Machine-learning estimates, not calculations

With ML-predicted r2SCAN+rVV10, we obtain for TiRu(111) (Pm$\bar{3}$m)/HfS$_{2}$(0001) (P$\bar{3}$m1) (remark: this method failed a lab check: work of separation) a work of separation of 1.98 J/m².

Calculations on Pt$_{5}$Se$_{4}$(001) (P2$_{1}$/c)/WSi$_{2}$(101) (I4/mmm) with ML-predicted r2SCAN+rVV10 yield a work of separation of 1.66 J/m².

Calculations on Fm-3m Au(111) on Pm-3m YZn(100) with ML-predicted r2SCAN+rVV10 yield a work of separation of 3.54 J/m².

Calculations on TiRu(110) (Pm$\bar{3}$m)/RbH(100) (Fm$\bar{3}$m) with ML-predicted r2SCAN+rVV10 (remark: this method failed a lab check: work of separation) yield a work of separation of 1.18 J/m².

Calculations on Tm(10$\bar{1}$0) (P6$_{3}$/mmc)/Ho$_{2}$O$_{3}$(110) (Ia$\bar{3}$) with ML-predicted r2SCAN+rVV10 (remark: this method failed a lab check: work of separation) yield a work of separation of 2.78 J/m².

With ML-predicted r2SCAN+rVV10, we obtain for P63/mmc Pr(0001) on Pnma CaSc2O4(100) (remark: this method failed a lab check: work of separation) a work of separation of 1.32 J/m².

With ML-predicted r2SCAN+rVV10, we obtain for Ag(100) (Fm$\bar{3}$m)/Ag$_{2}$O(100) (Pn$\bar{3}$m) (remark: this method failed a lab check: work of separation) a work of separation of 2.03 J/m².

With ML-predicted r2SCAN+rVV10, we obtain for TiGa$_{3}$(001) (I4/mmm)/ZnGa$_{2}$S$_{4}$(100) (I$\bar{4}$) (remark: this method failed a lab check: work of separation) a work of separation of 1.37 J/m².

Calculations on YPt$_{3}$(110) (Pm$\bar{3}$m)/Pd$_{20}$Te$_{7}$(01$\bar{1}$2) (R$\bar{3}$) with ML-predicted r2SCAN+rVV10 yield a work of separation of 3.16 J/m².

With ML-predicted r2SCAN+rVV10, we obtain for P6/mmm TaB2(0001) on Pm-3m LaZn(100) a work of separation of 3.69 J/m².

With ML-predicted r2SCAN+rVV10, we obtain for Pm-3m SrMg(111) on P4/mbm Nb3B2(100) a work of separation of 2.48 J/m².

With ML-predicted r2SCAN+rVV10, we obtain for Hf$_{2}$S(0001) (P6$_{3}$/mmc)/B$_{6}$P(0001) (R$\bar{3}$m) (remark: this method failed a lab check: work of separation) a work of separation of 4.47 J/m².